# Estimates from a network trained on simulations for materials that may not exist

- KTlAg2Cl6 [No. 148]: ML-r2SCAN+rVV10 effective mass of a hole (m*h) 6.7 m_e
- KCrO3F [No. 1]: ML-r²SCAN effective mass of a hole (m*h) 12.5 m_e
- C15H6CuN7S [No. 31]: ML-r2SCAN+rVV10 effective mass of a hole (m*h) 3.01 m_e
- Mg18Ga2Bi4O27 [No. 176]: ML-r²SCAN effective mass of a hole (m*h) 1.52 m_e
- Gd3CuSiS7 [No. 173]: ML-r²SCAN effective mass of a hole (m*h) 1.63 m_e
- Sr8V3ZnO12 [No. 91]: ML-r2SCAN+U effective mass of a hole (m*h) 11.6 m_e
- PbSnV2O8 [No. 12]: ML-r²SCAN effective mass of a hole (m*h) 2.19 m_e
- Li8Mn5O10 [No. 1]: ML-r2SCAN+U effective mass of a hole (m*h) 11.1 m_e
- Sr2V3O8 [No. 12]: ML-r2SCAN+U effective mass of a hole (m*h) 4.7 m_e
- PH3BH3 [Cmc21]: ML-r2SCAN+rVV10 effective mass of a hole (m*h) 2.37 m_e
- Rb2ZrBr4F2 [C2/m]: ML-r2SCAN+rVV10 effective mass of a hole (m*h) 1.48 m_e
- Se7H5FeHfS5 [P21/c]: ML-r2SCAN+rVV10 effective mass of a hole (m*h) 3.14 m_e
- Sr8Hf4Cd4Te5Se15 [P-1]: ML-r2SCAN+rVV10 effective mass of a hole (m*h) 0.69 m_e
- TlAsO3 [P212121]: ML-r²SCAN effective mass of a hole (m*h) 2.62 m_e
- Ba2TeSe [No. 166]: ML-r2SCAN+rVV10 effective mass of a hole (m*h) 0.79 m_e
- TlGeSe3 [No. 14]: ML-r2SCAN+rVV10 effective mass of a hole (m*h) 1.09 m_e